Crystal, Space group, Functional, Effective mass of electrons [mₑ]
Cs2Fe4SnPdS10, P-1, ML-r2SCAN+rVV10, 7.6